Properties predicted by machine learning for possibly hypothetical materials

ML-r2SCAN gives Cu3 Se2 Ta1 Te2 (Cc, No. 9) (remark: without LO-TO splitting) a highest-frequency Γ mode without LO–TO splitting of 269 cm-1. ML-r2SCAN gives Ge1 O5 Zn3 (P4/ncc, No. 130) an electron effective mass of 0.28 m₀. ML-r2SCAN gives Mg3Al2B3N7 (P21) a bulk modulus of 143 GPa. ML-r2SCAN+rVV10 gives Cd1 Na8 (210) (I4/mmm, No. 139) a work function φ of 2.76 eV. ML-r2SCAN predicts that O4 Rb1 Ru1 (P2_1/c, No. 14) (remark: without LO-TO splitting) has a highest-frequency Γ mode without LO–TO splitting of 924 cm-1. ML-HSE06 with spin–orbit coupling gives the In0.625Ga0.375As0.9375P0.0625–InAlAs (In fraction 0.3125) heterointerface on In0.125Al0.875As(001) (remark: this method failed a lab check) an Ec(In0.3125Al0.6875As) - Ec(In0.625Ga0.375As0.9375P0.0625) of 0.82 eV. ML-r2SCAN+rVV10 predicts that SrErAgS3 (Cmcm) has a ΔEf of -1.88 eV atom⁻¹. ML-r2SCAN+rVV10 gives the (010) surface of ZrGa2Ge2Rh (Fddd) a work function φ of 4.48 eV. ML-r2SCAN predicts that RbIO3 (Pmn21) (remark: without LO-TO splitting) has a highest-frequency Γ mode without LO–TO splitting of 795 cm-1. ML-r2SCAN with HSE06 band edges gives TaPd2 in contact with InGaP2 (110) (remark: this method failed a lab check) a barrier height ΦBn of 0.81 eV. ML-r2SCAN+rVV10 gives glassy Si0.64Ba0.16Al0.15P0.05Ox (remark: a learned potential made the glass) an energy of formation from the elements of -3.06 eV atom⁻¹. ML-HSE06 with spin–orbit coupling gives the Al0.0625Ga0.9375As0.5625Sb0.4375–AlAs heterointerface on GaAs0.25Sb0.75(001) (remark: this method failed a lab check) an Ec(AlAs) - Ec(Al0.0625Ga0.9375As0.5625Sb0.4375) of 0.21 eV. ML-r2SCAN predicts that Bi6 C3 S2 (100) (I-4m2, No. 119) has a work function φ of 3.87 eV. ML-r2SCAN+rVV10 predicts that Cs1 F13 Hg1 Sb1 Ta1 (C2/c, No. 15) has an electron effective mass of 1.17 m₀. ML-r2SCAN gives Rh and Sn on each other's sites in RhSn2 (Fm-3m) (charge: 0) a close anti-site pair energy of 2.60 eV. ML-r2SCAN gives a Re3Zn gate electrode on a-Al2O3 (remark: a learned potential made the glass; this method failed a lab check) an eWF of 4.05 eV. ML-r2SCAN predicts that the (100) surface of LiCs2InF6 (Fm-3m) has an ionization potential (IP) of 7.05 eV. ML-r2SCAN gives the Ti impurity in Mo at T = 400 K a ΔG_seg at grain boundaries of -0.15 eV. ML-r2SCAN predicts that Na4 O16 Si1 Te1 V4 (P1, No. 1) has an estimated bandgap of 2.72 eV. ML-r2SCAN with hybrid band edges gives a GaSb channel with an a-Sc0.5Nd0.5O1.09N0.27 dielectric (remark: a learned potential made the glass; this method failed a lab check; 4f levels left out) an Ec(Sc0.5Nd0.5O1.09N0.27) - Ec(GaSb) of 1.82 eV. ML-r2SCAN+rVV10 gives the neutral V_S defect in As1 Au1 S4 (P-1, No. 2) (S-rich) a formation energy of 0.75 eV. ML-r2SCAN+rVV10 gives Ni1 Se39 Si7 Ta14 (P2_1/m, No. 11) an estimated bandgap of 0.00 eV. ML-r2SCAN gives the (001) surface of C28H30O2S2 (P-1) (from the bulk band edges) an ionization potential (IP) of 4.56 eV. ML-r2SCAN+rVV10 predicts that CH3KO4Te (P2_1/c, No. 14) (remark: without LO-TO splitting) has a highest-frequency Γ mode without LO–TO splitting of 3538 cm-1.